According to ML-r2SCAN+rVV10, AlAs (110) (F$\bar{4}$3m) covered by Ru (10$\bar{1}$1) (P6$_{3}$/mmc) (remark: this method failed a lab check) has a W$_{sep}$ of 3.01 J/m^2.